Predictions of a model fitted to DFT for known or invented materials.

At the ML-DD-RSH-CAM level, Sn on As's site in As2O5 [P41212] (remark: further charges may be stable) shows a transition level above valence band (0/-1) of 2.47 eV.
At the ML-HSE06 hybrid DFT level, a substitutional Os impurity at the N site in MgBa₂C₆O₆N₆ [No. 148] (remark: further charges may be stable) shows a transition level above valence band (0/-1) of 3.89 eV.
According to ML-r2SCAN+rVV10 with HSE06 band edges, a substitutional N impurity at the O site in Bi₂O₅Se [No. 39] (remark: further charges may be stable) has a transition level above valence band (0/-1) of 1.06 eV.
According to ML-HSE06 hybrid DFT, a substitutional W impurity at the Nb site in NbBiO₄ [No. 141] (remark: further charges may be stable) has a transition level above valence band (0/-1) of 3.98 eV.
According to ML-HSE06 hybrid DFT, a substitutional Tb impurity at the Mg site in Be₃MgTe₄ [No. 215] (remark: further charges may be stable; 4f levels left out) has a transition level above valence band (0/-1) of 2.73 eV.
At the ML-r2SCAN with HSE06 band edges level, a substitutional Sr impurity at the Cs site in AuCs₃Te [No. 11] (remark: further charges may be stable) shows a transition level above valence band (0/-1) of 2.07 eV.
According to ML-HSE06 hybrid DFT, a substitutional N impurity at the S site in Nb₂PS₁₀ [No. 18] (remark: further charges may be stable) has a transition level above valence band (0/-1) of 0.88 eV.
According to ML-HSE06 hybrid DFT, a substitutional Nb impurity at the W site in WSeS [No. 164] (remark: further charges may be stable) has a transition level above valence band (0/-1) of 0.09 eV.
At the ML-HSE06 hybrid DFT level, Al on Zr's site in Lu2ZrO5 [Cmcm] (remark: further charges may be stable) shows a transition level above valence band (0/-1) of 1.19 eV.
According to ML-DD-RSH-CAM, a substitutional Cr impurity at the Ga site in Ga₂GeO₅ [No. 63] (remark: further charges may be stable) has a transition level above valence band (0/-1) of 5.35 eV.
At the ML-HSE06 hybrid DFT level, a substitutional La impurity at the In site in InSi₄P [No. 5] (remark: further charges may be stable) shows a transition level above valence band (0/-1) of 1.17 eV.
At the ML-HSE06 hybrid DFT level, a substitutional Mg impurity at the Tl site in Be₂Tl₃NaF₈ [No. 164] (remark: further charges may be stable) shows a transition level above valence band (0/-1) of 4.61 eV.